Rb3Na2AuBi2 (space group R-3m) by ML-r2SCAN shifted to the HSE06 gap with spin–orbit coupling -> refractive index at 589 nm for light polarized along c 4.45
trigonal MgPdI₆ (space group P3̄1c) by ML-r2SCAN+rVV10 shifted to the HSE06 gap -> refractive index at 589 nm for light polarized along c 2.88
monoclinic K₂MnSe₂ (space group P2₁/m) by ML-r2SCAN+rVV10 shifted to the HSE06 gap -> refractive index at 589 nm for light polarized along c 2.14
orthorhombic SrMnBr₄ (space group Cmcm) by ML-r2SCAN+U shifted to the HSE06 gap -> refractive index at 589 nm for light polarized along c 1.84
tetragonal Ag₄BiAs₇Cl₄ (space group P4/mbm) by ML-r2SCAN+rVV10 shifted to the HSE06 gap -> refractive index at 589 nm for light polarized along c 3.81
AcMoIrTe6 (space group P-31c) by ML-r2SCAN shifted to the HSE06 gap -> refractive index at 589 nm for light polarized along c 3.40
YbBi2O4Cl (space group P4/mmm) by ML-r2SCAN shifted to the HSE06 gap -> refractive index at 589 nm for light polarized along c 2.13
tetragonal Rb₂AgPSe₄ (space group I4̄) by ML-r2SCAN+rVV10 shifted to the HSE06 gap -> refractive index at 589 nm for light polarized along c 2.40
trigonal Li₆O₂Te (space group P31m) by ML-r2SCAN+rVV10 shifted to the HSE06 gap -> refractive index at 589 nm for light polarized along c 2.08
trigonal AcBiOF₄ (space group P3m1) by ML-r2SCAN shifted to the HSE06 gap -> refractive index at 589 nm for light polarized along c 1.84
orthorhombic BaSr₂CaCl₈ (space group Pmmm) by ML-r2SCAN+rVV10 shifted to the HSE06 gap -> refractive index at 589 nm for light polarized along c 1.73
monoclinic Sr₂VO(PO₄)₂ (space group Cc) by ML-r2SCAN+U shifted to the HSE06 gap -> refractive index at 589 nm for light polarized along c 1.83
tetragonal TlAg₂SbO₄ (space group I4̄2m) by ML-r2SCAN shifted to the HSE06 gap -> refractive index at 589 nm for light polarized along c 2.25
NaTa4N7 (space group Pnma) by ML-r2SCAN shifted to the HSE06 gap -> refractive index at 589 nm for light polarized along c 3.17
orthorhombic KGaO₂ (space group Pbca) by ML-r2SCAN shifted to the HSE06 gap -> refractive index at 589 nm for light polarized along c 1.70
tetragonal Sr₃Fe₂O₆ (space group I4/mmm) by ML-r2SCAN+U shifted to the HSE06 gap -> refractive index at 589 nm for light polarized along c 2.06